Surrogate-model predictions

[ML-predicted HSE06] HfSiO4 [I41/amd], nearest-neighbor pair of Be replacing a Hf atom and substitutional B on the Si sublattice (remark: shallow levels aren't counted): (-2/-3) level measured from the valence band maximum = 2.35 eV
[ML-predicted HSE06] monoclinic HfO2 [P21/c], La on Hf's site next to interstitial F (remark: shallow levels aren't counted): 0/-2 ionization level above the VBM = 1.69 eV
[ML-predicted HSE06] cubic Y2O3 [Ia-3], nearest-neighbor pair of F in place of one O atom and substitutional Ba on the Y sublattice: charge-conserving binding energy for Ba_Y(0) + F_O(+1) → Ba_Y–F_O(+1) = 0.38 eV
[ML-HSE06] wurtzite GaN [P63mc], Mo on Ga's site next to interstitial F (remark: shallow levels aren't counted): E(+1/0) − E_VBM = 1.96 eV
[ML-HSE06] monoclinic ZrO2, W on Zr's site next to interstitial Na: binding energy (positive if they attract) (W_Zr(-1) + Na_i(0) → W_Zr–Na_i(-1)) = 0.58 eV
[ML-estimated HSE06] HfZrO4 [Pc], phosphorus replacing a zirconium atom next to interstitial sodium, an ordered alloy (remark: shallow levels aren't counted): ε(+2/0) referenced to the valence band edge = 4.16 eV
[estimated HSE06] zinc-blende GaAs, Cu_Ga substitution paired with substitutional fluorine on the arsenic sublattice: binding energy (Fermi level at the conduction band's bottom) = 0.71 eV
[estimated HSE06] c-In2O3, S on the O site paired with a Ti_In substitution: neutral binding energy = 0.05 eV
[ML-HSE06] SiGe, ordered as zinc blende (the real alloy is random), As in place of one Si atom next to substitutional K on the Si sublattice: charge-neutral pair binding energy = 1.17 eV
[surrogate r2SCAN] Ru [P63/mmc], Be_Ru–V_Ru pair, hcp: long-range migration barrier = 1.68 eV
[surrogate HSE06] zinc-blende InP, vacancy of P next to interstitial N (remark: shallow levels aren't counted): E_C − ε(+2/+1) = 0.95 eV
[estimated HSE06] α-Al2O3, Mn interstitial as a nearest neighbour of a single Hf atom replacing Al: defect-pair binding energy for Hf_Al(0) + Mn_i(-1) → Hf_Al–Mn_i(-1) = 1.56 eV